Estimated by a model fitted to DFT

{"formula": "Hf0.5Zr0.5O2 in hafnia's polar orthorhombic form, with Hf and Zr in alternate (001) planes", "case": "Ge at a Zr site paired with Zn at a Zr site", "xc": "ML-estimated HSE06", "remark": "shallow levels aren't counted", "transition level above valence band (0/-1) [eV]": 1.24}